Surrogate-model predictions

compound	case	theory	fixed-charge binding energy (q = 0) [eV]
baddeleyite-type HfO2	interstitial Li with the H interstitial as its nearest neighbour	ML-predicted HSE06	0.6